Formula	Symmetry	Case	Functional	Vacuum work function [eV]
Ce3Mg4Si4	Immm	(107) surface	ML-DFT-r2SCAN	3.48
La5 Pb3 Sb1	P63/mcm	(11-22)-oriented surface	ML-DFT-r2SCAN	3.22